{"compound": "Li14Sb7O11F13", "space_group": "P-3m1, #164", "method": "ML-DFT-r2SCAN", "energy of formation [eV per atom]": -2.4}
{"compound": "B(10-10)", "space_group": "P63/mmc, #194", "method": "ML-DFT-r2SCAN", "surface energy [J/m²]": 2.6}
{"compound": "K3NaCe2O6", "space_group": "C2/m, #12", "method": "ML-DFT-r2SCAN", "hole mass [m_e]": 7}
{"compound": "Th3Zn13FeNi2Pd6", "space_group": "Cmmm, #65", "system": "neutral zinc vacancy defect, Zn-rich", "method": "ML-DFT-r2SCAN", "defect formation energy [eV]": 1.2}
{"compound": "LaZn8Al4(001)", "space_group": "I4/mmm, #139", "method": "ML-DFT-r2SCAN", "work function [eV]": 4.0}
{"compound": "interface of InGaP (In content 31.25%) with InAlP (In content 62.5%), strained to In0.8125Ga0.1875P (110)", "method": "ML-HSE06 + spin-orbit coupling", "remark": "this method failed a lab check", "electron barrier from the first layer into the second [eV]": 0.3}
{"compound": "amorphous SiO2/HfO2 gate stack with 50% Eu–50% Yb oxide dipole layer", "method": "ML-DFT-r2SCAN", "remark": "a learned potential made the glass; this method failed a lab check; the HfO2 is largely crystalline", "threshold shift [V]": -0.34}
{"compound": "Sr2CaHf3O9", "space_group": "C2/m", "system": "at 300 K", "method": "ML-DFT-r2SCAN", "isotopically pure lattice thermal conductivity [W/(m K)]": 4}
{"compound": "RaFe2VO6", "space_group": "Cmc21, #36", "method": "ML-r²SCAN+U", "shear modulus [GPa]": 37}
{"compound": "Ca2SiO4", "space_group": "I4/mmm, #139", "system": "nitrogen substituting for oxygen", "method": "ML-r²SCAN with HSE06 band edges", "remark": "further charges may be stable", "transition level above valence band (0/-1) [eV]": 2.2}
{"compound": "TiTe2(0001) [P-3m1] on CuAlS2(110) [I-42d], fit 2", "method": "ML-r²SCAN+rVV10", "remark": "this method failed a lab check", "work of separation [J/m²]": 0.2}
{"compound": "SrN", "space_group": "P63/mmc, #194", "method": "ML-DFT-r2SCAN", "resistivity at 300 K [μΩ cm]": 52}